- Tl14Mg2O9(0001) surface [P-3, trigonal], from the bulk band edges: ML-HSE06 ionization energy 4.54 eV
- non-crystalline Ga17.7Sn11.3In8.7O62.3: ML-r²SCAN+rVV10 (remark: a learned potential made the glass) density 6.14 g/cm³
- amorphous tin-germanium-arsenic (69 at.% Sn, 18 at.% Ge and 13 at.% As): ML-r²SCAN with HSE06's shift (remark: a learned potential made the glass; this method failed a lab check) predicted Tauc gap 0.27 eV
- HfSnS3 [Pnma, orthorhombic], Cu_i defect: an ML model of the study of a defect (r²SCAN+rVV10, against HSE06's band edges) (remark: further charges may be stable) defect's formation energy in mid-gap, under the growth that favours it 0.40 eV
- InTi/amorphous ZrO2 interface, interfacial oxygen 4.5 nm⁻²: ML-r2SCAN (remark: a learned potential made the glass; this method failed a lab check) effective work function 3.81 eV
- TaAg3S4 [P-43m, cubic]: ML-r²SCAN+rVV10 shear modulus 11.1 GPa
- Pt5AuC(105) surface [P4/mmm, tetragonal]: ML-r2SCAN adsorption energy of OOH by r2SCAN 3.35 eV
- Cs2CdNiF6 [Fm-3m, cubic]: ML-r²SCAN+U energy of formation -2.71 eV/atom
- Ca3Rh2 [I4/mmm]: ML-r2SCAN energy of formation -0.28 eV/atom
- Ba3YMnS6 [R-3c, rhombohedral]: ML-r²SCAN+rVV10 plasma frequency 1.00 eV
- IrSiS [P2_1/c, monoclinic], P_S defect: ML-r²SCAN with HSE06 band edges (remark: further charges may be stable) transition level above valence band (0/-1) 0.14 eV
- Au (110)/ZnAs (100) junction: ML-r²SCAN+rVV10 (remark: this method failed a lab check) work of separation 1.54 J/m²
- Sr2Ge3O8 [C2/m, monoclinic], Sb_O defect: ML-HSE06 (remark: further charges may be stable) transition level above valence band (0/-1) 3.19 eV
- La4In2GaB3 [Cc, monoclinic]: ML-r2SCAN energy of formation -0.52 eV/atom
- InBeAs4(011) surface [P222_1, orthorhombic]: ML-r2SCAN surface energy 0.58 J/m2
- Ge(SeO3)2 [P2_1/c, monoclinic], N_O defect: ML-HSE06 (remark: further charges may be stable) transition level above valence band (0/-1) 2.53 eV